Machine-learning estimates, not calculations

formula	symmetry	case	method	remark	result
YF3	Pnma	mobile interstitial W in the +4 charge state, orthorhombic	estimated r2SCAN	-	energy barrier for diffusion (excluding formation) 2.08 eV
polar orthorhombic HfO2	-	fluorine replacing an oxygen atom next to phosphorus replacing a hafnium atom	ML-predicted HSE06	-	charge-conserving binding energy for F_O(+1) + P_Hf(-3) → F_O–P_Hf(-2) 1.1 eV
Ge	Fd-3m	vanadium migration by the interstitial mechanism, diamond-cubic, charge 0	ML-estimated r²SCAN	-	migration barrier 0.93 eV
cubic BAs	-	Y on B's site next to interstitial Co	ML-predicted HSE06	-	binding energy (positive if they attract) (between neutral defects) 0.28 eV
3C-SiC	-	O_C-Cr_i complex	surrogate HSE06	shallow levels aren't counted	ε(+3/+2) referenced to the valence band edge 0.24 eV
zinc-blende ZnS	-	In atom occupying a Zn site next to Se in place of one S atom	ML-estimated HSE06	-	E_B (neutral) 0.11 eV
wurtzite BeO	-	+5 state of interstitially diffusing Ta	surrogate r2SCAN	-	migration barrier 2.77 eV
alpha-Al2O3	-	1NN complex of a vacant O site with Sn substituting for Al	surrogate HSE06	-	stabilization energy of the pair in Sn_Al(-1) + v_O(-1) → Sn_Al–v_O(-2) 2.45 eV
wurtzite ZnO	-	Al on Zn's site next to Hf on Zn's site	surrogate HSE06	-	binding energy of the complex formed via Al_Zn(+1) + Hf_Zn(+2) → Al_Zn–Hf_Zn(+3) -0.87 eV
cubic GaAs	-	Mg on Ga's site next to Sc on Ga's site	ML-predicted HSE06	-	binding energy, neutral complex from neutral partners 0 eV
wurtzite AlN	-	C on N's site next to Si on N's site	ML-predicted HSE06	-	binding energy of the complex formed via C_N(-1) + Si_N(+1) → C_N–Si_N(0) 1.61 eV
zinc-blende GaSb	-	nearest-neighbor pair of an O interstitial and a H_i interstitial	ML-predicted HSE06	shallow levels aren't counted	thermodynamic +1/-1 level above the valence band 0.55 eV
CdTe	-	Ta_int carrying total charge +1, zinc-blende	ML-predicted r2SCAN	-	long-range migration barrier 1.09 eV
c-Si	-	N on the Si site paired with an extra, interstitial Li atom	ML-estimated HSE06	-	binding energy associated with N_Si(-1) + Li_i(+1) → N_Si–Li_i(0) 1.23 eV
SrTiO3	I4/mcm	+1 state of interstitial Ga atoms, tetragonal	ML-predicted r2SCAN	-	kinetic barrier to long-range diffusion 0.96 eV
MgO	Fm-3m	nearest-neighbor pair of a Ti_Mg substitution and substitutional Ag on the Mg sublattice	ML-estimated HSE06	-	pair binding energy for a Fermi level at the conduction band's bottom 0.14 eV
InGaZnO4	P2/m	nearest-neighbor pair of an extra, interstitial sodium atom and lutetium substituting for indium, an ordered alloy	ML-HSE06	-	binding energy of the neutral pair 0.05 eV
ZrO2	P42/nmc	S hopping via vacancies, tetragonal, on O's site, paired with a vacancy of O, charge +2	ML-estimated HSE06	-	migration barrier 1.58 eV
zinc-blende GaP	-	Se occupying one P site next to Ge at a site normally held by Ga	surrogate HSE06	shallow levels aren't counted	+2/0 level, VBM-referenced 1.92 eV
TaN	P-6m2	B migration by the vacancy mechanism, WC-type, on Ta's site, paired with a vacancy of Ta	ML-r2SCAN	-	rate-limiting migration barrier 3.48 eV
In0.5Ga0.5As, with In and Ga in alternate (001) planes (the real alloy is mostly random)	-	potassium substituting for gallium next to an extra, interstitial iron atom	surrogate HSE06	-	binding energy with pair and constituents neutral 1.04 eV
cubic Y2O3	-	Hf atom occupying an Y site next to a W_Y substitution	surrogate HSE06	-	binding energy of the pair in charge state +1 0.19 eV
HfZrO4	Pc	S replacing an O atom next to a Be_i interstitial, an ordered alloy	ML-predicted HSE06	-	binding energy when E_F lies at the host's own trapped hole's level -1.61 eV
SiGe, ordered as zinc blende (the real alloy is random)	-	Al at a site normally held by Ge directly beside substitutional W on the Si site	surrogate HSE06	shallow levels aren't counted	energy of the 0/-1 transition above the valence band top 1 eV